an ML model of the study of adsorption in HSE06 (starting from r2SCAN's structures) gives the (111) surface plane of tetragonal PdPt₂Fe in P4/mmm an adsorption energy of HCOO by HSE06 of -1.18 eV.
ML-RPBE predicts that the (110) surface plane of tetragonal MoTiN₂ in P4/mmm has an adsorption energy of N by RPBE of 0.32 eV.
ML-RPBE gives the (110) surface plane of tetragonal Ba₂CaAs₂ in I4/mmm an adsorption energy of H by RPBE of 0.29 eV.
ML-RPBE gives the (0001) surface plane of hexagonal Cd₄MgO₅ in P6̄m2 an adsorption energy of N by RPBE of 2.77 eV.
ML-r2SCAN meta-GGA gives the (100) surface plane of orthorhombic Sn₂Hf₄C₃ in Pna2₁ an adsorption energy of OH by r2SCAN of -0.98 eV.
ML-RPBE predicts that the (001) surface of GeIr2O7 in P42/mnm has an adsorption energy of N by RPBE of 1.62 eV.
ML-RPBE predicts that the (001) surface plane of monoclinic Si₆TaGa₅ in P2/m has an adsorption energy of Cl by RPBE of -0.60 eV.
ML-r2SCAN meta-GGA predicts that the (112̄0) surface plane of rhombohedral Zr₃CuTi in R3c has an adsorption energy of N by r2SCAN of -3.28 eV.
ML-RPBE predicts that the (100) surface plane of orthorhombic Pt₄Ag₆GaAlSc in Cmc2₁ has an adsorption energy of N by RPBE of 1.01 eV.
ML-RPBE predicts that the (100) surface of InOsSe in C2/m has an adsorption energy of H by RPBE of -0.08 eV.
ML-RPBE predicts that the (101̄) surface plane of monoclinic Ga₂Zr₆Ta₃Ag₄C₆ in C2/m has an adsorption energy of OH by RPBE of -1.45 eV.
an ML model of the study of adsorption in HSE06+D4 (starting from r2SCAN's structures) predicts that the (111) surface plane of tetragonal Al₆Ga₂Sr in P4/mmm has an adsorption energy of OH by HSE06+D4 of -1.33 eV.